orthorhombic HfN$_4$ThZr (Cmc2$_1$, No. 36), (010) facet
functional: ML-DFT-r2SCAN
work function: 4.0 eV

Sr2Ca3Al5Si5 (P-6m2)
functional: ML-r2SCAN, from the Fermi surface
mean plasma energy ħω_p: 3.4 eV

tetragonal NaO$_4$SmTi (P4/nmm, No. 129)
functional: ML-DFT-HSE06
high-frequency dielectric constant ε$_∞$: 3.9

hexagonal C$_4$P$_2$W$_5$ (P6$_3$/mmc, No. 194), (10$\bar{1}$1) facet
functional: ML-DFT-r2SCAN
work function: 4.9 eV

rhenium(0001) deposited on potassium chloride (001) (rock salt type)
functional: ML-r2SCAN+rVV10 with HSE06 band edges
n-type SBH: 2.8 eV

amorphous Al93Co7 oxide
functional: ML-r2SCAN+rVV10
remark: a learned potential made the glass
density: 3.3 g cm⁻³

tetragonal bismuth oxytelluride (101) on cubic xenon(110)
functional: ML-r2SCAN+rVV10 with HSE06 band edges
barrier height for holes going from the film to the substrate: 3.9 eV

tetragonal C$_{10}$SrTa$_3$VW$_2$ (I4$_1$/a, No. 88)
functional: ML-DFT-r2SCAN
ω$_p$: 2.6 eV

In8GaAs9 (Cmc21)
functional: ML-r2SCAN+rVV10
ΔE$_f$: -0.3 eV per atom

triclinic C$_6$H$_5$O$_2$N (P$\bar{1}$, No. 2), at 300 K
functional: ML-r2SCAN+rVV10
isotopically pure lattice thermal conductivity: 2.2 W/(m·K)

amorphous Al66Si18Sr16 oxynitride with 5% N
functional: ML-DFT-r2SCAN
remark: a learned potential made the glass
static relative permittivity: 8

sodium tantalate/sodium antimonate heterostructure grown on PbTiO$_3$(001)
functional: an ML model of a dielectric-dependent hybrid + SOC
remark: this method failed a lab check
barrier height for electrons going from the first layer to the second layer: -1.7 eV